Estimated by a model fitted to DFT

Within ML-r2SCAN+rVV10, F-43m AlP (110) on R-3m LiCoO₂ (10-14) is found to have a work of separation of 1.19 J/m².

I4₁md NbP (103) on Pnma Ca₂Si (001) was studied in ML-r2SCAN+rVV10 (remark: this method failed a lab check: work of separation), where its work of separation equals 1.97 J/m².

Within ML-r2SCAN+rVV10, I-42m Ag₂BaGeS₄ (100) on R-3m NaLuS₂ (0001) is found to have a work of separation of 0.33 J/m².

P6₃/m Ti₃Se₄ (10-10) on I4/mmm TiGa₃ (112) was studied in ML-r2SCAN+rVV10, where its work of separation equals 1.54 J/m².

rock salt-structured TaC (110) with a La (001) overlayer was studied in ML-r2SCAN+rVV10 (remark: this method has passed no lab check, and failed one on pairs that react), where its work of separation equals 3.71 J/m².

Fm-3m MgSe (100) on I4₁/amd TaBO₄ (110) was studied in ML-r2SCAN+rVV10, where its work of separation equals 0.48 J/m².

Within ML-r2SCAN+rVV10, Fm-3m TiN (100) on I4/mcm KN₃ (001) (remark: this method failed a lab check: work of separation) is found to have a work of separation of 0.56 J/m².

I4/m Ta₄N₅ (001) on C2/m NbAs₂ (20-1) was studied in ML-r2SCAN+rVV10, where its work of separation equals 1.74 J/m².

P6₃/mmc PtSn (10-10) on Pnma BaCO₃ (001) was studied in ML-r2SCAN+rVV10 (remark: this method failed a lab check: work of separation), where its work of separation equals 0.63 J/m².

P6₃mc MoN (11-20) on P6₃/mmc MoS₂ (0001) was studied in ML-r2SCAN+rVV10 (remark: this method failed a lab check: work of separation), where its work of separation equals 1.4 J/m².

P4/mmm NbIr (101) on P6₃/mmc Sm (0001) was studied in ML-r2SCAN+rVV10, where its work of separation equals 3.41 J/m².

Within ML-r2SCAN+rVV10, Sr-terminated orthorhombic perovskite-structured SrSnO₃ (010) with a Be (0001) overlayer (remark: this method failed a lab check: a work of adhesion's change between two substrates) is found to have a work of separation of 0.99 J/m².

Pbcn Mo₂C (010) on Pm-3m YAg (110) was studied in ML-r2SCAN+rVV10, where its work of separation equals 3.6 J/m².

Within ML-r2SCAN+rVV10, Sc-terminated aluminium diboride-structured ScB₂ (0001) with a W (110) overlayer (remark: this method has passed no lab check, and failed one on pairs that react) is found to have a work of separation of 4.01 J/m².

Within ML-r2SCAN+rVV10, I4₁md TaP (001) on Fm-3m CaSe (100) (remark: this method failed a lab check: work of separation) is found to have a work of separation of 1.48 J/m².

X1 oxyorthosilicate-structured La₂SiO₅ (100) with a La (111) overlayer was studied in ML-r2SCAN+rVV10 (remark: this method failed a lab check: a work of adhesion's change between two substrates), where its work of separation equals 1.28 J/m².

Within ML-r2SCAN+rVV10, P-6m2 WC (11-20) on I4/mcm BaTe₂ (112) (remark: this method failed a lab check: work of separation) is found to have a work of separation of 1.76 J/m².

Within ML-r2SCAN+rVV10, P4₂/mnm MoO₂ (101) on P6₃/m Ti₃Se₄ (10-10) is found to have a work of separation of 2.09 J/m².

Within ML-r2SCAN+rVV10, Im-3m Na (100) on Pm-3m Pd₃Sn (100) is found to have a work of separation of 1.7 J/m².

I4₁/a CaWO₄ (112) on Fm-3m Xe (111) was studied in ML-r2SCAN+rVV10, where its work of separation equals 0.17 J/m².

Pm-3m KZnF₃ (100) on Fm-3m Rb₂Se (111) was studied in ML-r2SCAN+rVV10, where its work of separation equals 0.39 J/m².

Within ML-r2SCAN+rVV10, Pnma Ca₂SiO₄ (100) on P4₂/mnm Bi₂MgO₆ (110) is found to have a work of separation of 1.1 J/m².

I4₁/amd TbPO₄ (100) on I-42d AgGaTe₂ (101) was studied in ML-r2SCAN+rVV10, where its work of separation equals 0.35 J/m².

Within ML-r2SCAN+rVV10, Fdd2 Y₃Ge₅ (001) on Pbcn FeAl₃Si₂ (001) is found to have a work of separation of 2.18 J/m².